Pb12H22MgO14 (C2) by ML-r2SCAN+rVV10 -> electron effective mass 0.63 electron masses